Compound, Functional, Remark, eWF [eV]
crystalline TcN on amorphous HfO2, ML-DFT (r2SCAN), a learned potential made the glass; this method failed a lab check, 4.28